Estimated by a model fitted to DFT

Calculations on YB$_{12}$(100) (Fm$\bar{3}$m) grown on SnO(001) (P4/nmm) with ML-estimated r2SCAN+rVV10 (remark: this method failed a lab check: work of separation) yield an interfacial work of separation of 1.27 J m-2. Calculations on V(111) (Im$\bar{3}$m) grown on Ti$_2$InN(0001) (P6$_3$/mmc) with ML-estimated r2SCAN+rVV10 yield an interfacial work of separation of 4.3 J m-2. Calculations on AuSn(0001) (P6$_3$/mmc) grown on TiGa$_3$(001) (I4/mmm) with ML-estimated r2SCAN+rVV10 yield an interfacial work of separation of 2.56 J m-2. Calculations on Im-3m Ra(110) on Fm-3m Al(110) with ML-estimated r2SCAN+rVV10 yield an interfacial work of separation of 1.26 J m-2. With ML-estimated r2SCAN+rVV10, we obtain for Fe(111) (Im$\bar{3}$m) grown on SrY$_2$O$_4$(100) (Pnma) (remark: this method failed a lab check: work of separation) an interfacial work of separation of 0.93 J m-2. With ML-estimated r2SCAN+rVV10, we obtain for Cd(0001) (P6$_3$/mmc) grown on ThIr$_5$(11$\bar{2}$1) (P6/mmm) an interfacial work of separation of 2.75 J m-2. With ML-estimated r2SCAN+rVV10, we obtain for Pd$_3$Sn(110) (Pm$\bar{3}$m) grown on Cr$_3$C$_2$(001) (Pnma) an interfacial work of separation of 3.66 J m-2. With ML-estimated r2SCAN+rVV10, we obtain for Sc$_3$InN(100) (Pm$\bar{3}$m) grown on Ta$_3$B$_2$(110) (P4/mbm) an interfacial work of separation of 3.75 J m-2. With ML-estimated r2SCAN+rVV10, we obtain for PtIn$_2$(111) (Fm$\bar{3}$m) grown on FeNi$_3$(111) (Pm$\bar{3}$m) an interfacial work of separation of 2.4 J m-2. Calculations on F-43m GaSb(110) on Pm-3m Sr3BiN(110) with ML-estimated r2SCAN+rVV10 yield an interfacial work of separation of 0.68 J m-2. With ML-estimated r2SCAN+rVV10, we obtain for Fm-3m Co2FeAl(111) on Pm-3m VIr3(111) an interfacial work of separation of 4.62 J m-2. Calculations on Ta$_3$AlC$_2$(0001) (P6$_3$/mmc) grown on RuO$_2$(101) (P4$_2$/mnm) with ML-estimated r2SCAN+rVV10 yield an interfacial work of separation of 5.08 J m-2. Calculations on Pnma Pt2Ge3(100) on Cmcm CaTi2O4(010) with ML-estimated r2SCAN+rVV10 yield an interfacial work of separation of 2.09 J m-2. With ML-estimated r2SCAN+rVV10, we obtain for LaRu$_2$(110) (Fd$\bar{3}$m) grown on La$_2$Zr$_2$O$_7$(110) (Fd$\bar{3}$m) (remark: this method failed a lab check: work of separation) an interfacial work of separation of 1.32 J m-2. With ML-estimated r2SCAN+rVV10, we obtain for CuZn(110) on OsO2(101) (rutile structure) (remark: this method has passed no lab check, and failed one on pairs that react) an interfacial work of separation of 1.89 J m-2. Calculations on Immm V3B4(001) on P21/m HfTe3(001) with ML-estimated r2SCAN+rVV10 yield an interfacial work of separation of 2.23 J m-2. Calculations on Co$_2$FeAl(111) (Fm$\bar{3}$m) grown on PdTe(10$\bar{1}$1) (P6$_3$/mmc) with ML-estimated r2SCAN+rVV10 yield an interfacial work of separation of 2.83 J m-2. Calculations on ZrW$_2$(110) (Fd$\bar{3}$m) grown on Nb$_2$AlC(0001) (P6$_3$/mmc) with ML-estimated r2SCAN+rVV10 yield an interfacial work of separation of 4.83 J m-2. Calculations on Ta$_5$B$_6$(111) (Cmmm) grown on NbP(103) (I4$_1$md) with ML-estimated r2SCAN+rVV10 yield an interfacial work of separation of 3.15 J m-2. Calculations on the interface between Nb(110) and TaN-terminated Ta$_2$N(10$\bar{1}$1) with ML-estimated r2SCAN+rVV10 (remark: this method has passed no lab check, and failed one on pairs that react) yield an interfacial work of separation of 3.52 J m-2. Calculations on YNi$_2$(100) (Fd$\bar{3}$m) grown on BP(110) (F$\bar{4}$3m) with ML-estimated r2SCAN+rVV10 (remark: this method failed a lab check: work of separation) yield an interfacial work of separation of 2.78 J m-2. With ML-estimated r2SCAN+rVV10, we obtain for Ti(10$\bar{1}$1) (P6$_3$/mmc) grown on NbAs(001) (I4$_1$md) an interfacial work of separation of 4.51 J m-2. With ML-estimated r2SCAN+rVV10, we obtain for Fm-3m PbTe(100) on Fm-3m NaBr(100) an interfacial work of separation of 0.24 J m-2. With ML-estimated r2SCAN+rVV10, we obtain for Gd$_2$BiO$_2$(103) (I4/mmm) grown on LaCuOSe(100) (P4/nmm) (remark: this method failed a lab check: work of separation) an interfacial work of separation of 1.24 J m-2.